At the ML-r²SCAN level, Ca5In2S8 in P-3m1 shows a dE_g/dP of 32 meV/GPa.
According to ML-r2SCAN+rVV10, Ag2ReI6 in Pmmn has a dE_g/dP of -83 meV/GPa.
According to ML-r²SCAN, Nd3Mg2VS8 in R-3m (remark: 4f levels left out) has a dE_g/dP of -16 meV/GPa.
At the ML-r2SCAN+rVV10 level, O10H12N8S2Zn in C2/c shows a dE_g/dP of 62 meV/GPa.
According to ML-r2SCAN+rVV10, Sr5OSe4 in I4 has a dE_g/dP of -44 meV/GPa.
At the ML-r2SCAN+U level, MgNi2F6 in Cm shows a dE_g/dP of 5 meV/GPa.
At the ML-r2SCAN+rVV10 level, Ba2Ca15CdBi3P8 in I-4 shows a dE_g/dP of -9 meV/GPa.
According to ML-r2SCAN+rVV10, spinel Sc2MnSe4 has a dE_g/dP of -32 meV/GPa.
According to ML-r2SCAN+U, KLiMnAs2O6 in P21 has a dE_g/dP of -43 meV/GPa.
According to ML-r²SCAN, NaScCr2O8 in I-4m2 has a dE_g/dP of -5 meV/GPa.
At the ML-r2SCAN+rVV10 level, C7H16BaPGe in P21/m shows a dE_g/dP of 6 meV/GPa.
According to ML-r²SCAN, Cs8Cd6SnTe11S3 in C2/c has a dE_g/dP of -8 meV/GPa.
At the ML-r²SCAN level, Ba2MgSi6O6N6 in R-3 shows a dE_g/dP of 47 meV/GPa.
At the ML-r2SCAN+rVV10 level, BaCaMgSbAs in Cmc21 shows a dE_g/dP of -49 meV/GPa.
According to ML-r²SCAN, Ba2GaNbO6 in Fm-3m has a dE_g/dP of 15 meV/GPa.
According to ML-r²SCAN, Rb4HfO4 in P-1 has a dE_g/dP of 110 meV/GPa.
At the ML-r²SCAN level, MgZn2CrN4 in Pmn21 shows a dE_g/dP of 6 meV/GPa.
At the ML-r2SCAN+U+rVV10 level, VGa2F12 in P-1 shows a dE_g/dP of -5 meV/GPa.
According to ML-r2SCAN+rVV10, Ca3SeS2 in C2/c has a dE_g/dP of -40 meV/GPa.
At the ML-r2SCAN+rVV10 level, Ca5In2Sb6 in Pbam shows a dE_g/dP of -11 meV/GPa.
According to ML-r²SCAN, TaOBr2 in C2/m has a dE_g/dP of -18 meV/GPa.
At the ML-r2SCAN+rVV10 level, Pb2GeTe2Se2 in P21/m shows a dE_g/dP of -138 meV/GPa.
According to ML-r2SCAN+rVV10, CaMg3CdTe5 in P21 has a dE_g/dP of 83 meV/GPa.